Estimates for ideal, clean interfaces

crystal  theory  remark  work of separation [J/m²]
Pmmn Cu3Ge(001) on P63mc CdBr2(0001) [4H polytype]  surrogate r2SCAN+rVV10  this method failed a lab check: work of separation  0.29
film of Cu₆Sn₅(110) on CuBr(100)  surrogate r2SCAN+rVV10  this method failed a lab check: work of separation  0.9
Sr(001) on SrO-ended SrTiO3(001) (cubic perovskite structure)  surrogate r2SCAN+rVV10  this method failed a lab check: a work of adhesion's change between two substrates  0.54
film of Ru(0001) on BaCu₂S₂(001)  surrogate r2SCAN+rVV10  this method failed a lab check: work of separation  2.69
film of TmIn₃(110) on ScNiBi(110)  surrogate r2SCAN+rVV10  this method failed a lab check: work of separation  2.26
film of Ti(0001) on FeCo(110)  surrogate r2SCAN+rVV10  -  5.42
film of Au(111) on BaO₂H₂(001)  surrogate r2SCAN+rVV10  this method failed a lab check: work of separation  0.57
film of YIr₂(111) on Re(101̄0)  surrogate r2SCAN+rVV10  -  4.62
film of Ti₂AlC(0001) on CaTiO₃(001)  surrogate r2SCAN+rVV10  this method failed a lab check: work of separation  2.72
film of Mg(0001) on trigonal SiO₂(101̄0)  surrogate r2SCAN+rVV10  this method failed a lab check: work of separation  2.65
P-6m2 MoP(10-10) on Pnma YScO3(001)  surrogate r2SCAN+rVV10  this method failed a lab check: work of separation  1.25
film of TiAl(110) on CdSnAs₂(100)  surrogate r2SCAN+rVV10  this method failed a lab check: work of separation  1.7
film of KNiF₃(100) on cubic ZnS(100)  surrogate r2SCAN+rVV10  -  0.91
interface between Co(0001) and Ti-terminated Ti₂AlN(0001)  surrogate r2SCAN+rVV10  this method has passed no lab check, and failed one on pairs that react  5.26
Fm-3m Pd(110) on P21/m ZrTe3(10-1)  surrogate r2SCAN+rVV10  -  2.54
film of MoSi₂(001) on Pd₁₃Te₃(100)  surrogate r2SCAN+rVV10  -  3.89
film of ZrTe(101̄0) on RuAl(100)  surrogate r2SCAN+rVV10  -  2.67
R-3m PdCoO2(0001) on R-3m KTbS2(0001)  surrogate r2SCAN+rVV10  this method failed a lab check: work of separation  0.9
Co(0001) on Re-ended ReB2(0001) (rhenium diboride structure)  surrogate r2SCAN+rVV10  this method has passed no lab check, and failed one on pairs that react  5.21
film of Mo₅Si₃(101) on Si₂N₂O(110)  surrogate r2SCAN+rVV10  this method failed a lab check: work of separation  2.67
film of HfPdSn(110) on CuInSe₂(101)  surrogate r2SCAN+rVV10  -  1.74
film of SrBiO₃(010) on Y₂O₃(110)  surrogate r2SCAN+rVV10  -  1.22
Pm-3m NiAl(110) on F-43m CuI(100)  surrogate r2SCAN+rVV10  this method failed a lab check: work of separation  0.76
film of Ag(111) on InSiTe₃(0001)  surrogate r2SCAN+rVV10  this method failed a lab check: work of separation  0.8